Ni(001)/Al-terminated Ta2AlC(0001) interface
functional: ML-r2SCAN+rVV10
remark: this method failed a lab check
contact angle: 51 degrees

Au(001)/RuO2(100) interface
functional: ML-r2SCAN+rVV10
remark: this method failed a lab check
contact angle: 101 degrees

Tl(0001)/Zr-terminated CaZrO3(010) interface
functional: ML-r2SCAN+rVV10
remark: this method failed a lab check
contact angle: 73 degrees

AgMg(110)/PbWO4(001) interface
functional: ML-r2SCAN+rVV10
remark: this method failed a lab check
contact angle: 104 degrees

Ag(001)/Nb2C(01−12) interface
functional: ML-r2SCAN+rVV10
remark: this method failed a lab check
contact angle: 11 degrees

Cu3Au(111)/Ta2O5(111) interface
functional: ML-r2SCAN+rVV10
remark: this method failed a lab check
contact angle: 121 degrees

In(101)/Na2O(111) interface
functional: ML-r2SCAN+rVV10
remark: this method failed a lab check
contact angle: 91 degrees

Cd(0001)/O-terminated PdCoO2(0001) interface
functional: ML-r2SCAN+rVV10
remark: this method failed a lab check
contact angle: 0 degrees

Pb(001) on IrSi(010) (MnP structure)
functional: ML-r2SCAN+rVV10
remark: this method failed a lab check
contact angle: 0 degrees

La(111)/Mo-terminated Mo2B(001) interface
functional: ML-r2SCAN+rVV10
remark: this method failed a lab check
contact angle: 0 degrees

AgMg(110)/InTaO4(010) interface
functional: ML-r2SCAN+rVV10
remark: this method failed a lab check
contact angle: 59 degrees

NiAl(110)/BaF2(111) interface
functional: ML-r2SCAN+rVV10
remark: this method failed a lab check
contact angle: 135 degrees

Pd(111)/Mo5Si3(101) interface
functional: ML-r2SCAN+rVV10
remark: this method failed a lab check
contact angle: 0 degrees

Ta(110)/B2O3(01−11) interface
functional: ML-r2SCAN+rVV10
remark: this method failed a lab check
contact angle: 133 degrees

Rh(001) on Hf-ended HfB2(0001) (aluminium diboride structure)
functional: ML-r2SCAN+rVV10
remark: this method failed a lab check
contact angle: 7 degrees

CuPd(110) on ZrSi(111) (FeB structure)
functional: ML-r2SCAN+rVV10
remark: this method failed a lab check
contact angle: 33 degrees